{"formula": "pyrite-type SiN₂", "case": "C_N", "xc": "ML-r²SCAN with HSE06 band edges", "remark": "further charges may be stable", "transition level above valence band (0/-1) [eV]": 1.13}
{"formula": "Ge3 P10 Sr16", "sg": "P2₁/c", "xc": "ML-r²SCAN", "remark": "without LO-TO splitting", "highest zone-center phonon [cm-1]": 312}
{"formula": "K4Nd3SmP16O48", "sg": "P-1", "xc": "ML-r²SCAN, quasi-harmonic to first order", "mean linear thermal expansion at 300 K by r2SCAN [10⁻⁶/K]": 11.3}
{"formula": "Sc4Ta2O11", "sg": "P-1", "case": "(001) surface, from the bulk band edges", "xc": "ML-HSE", "ionization potential [eV]": 7.75}